Surrogate-model predictions

Q: What does estimated r2SCAN+rVV10 give for the Li(110)–MnP-type NiSi(011) interface (remark: this method has passed no lab check, and failed one on pairs that react)?
A: The work of separation is 2.6 J/m².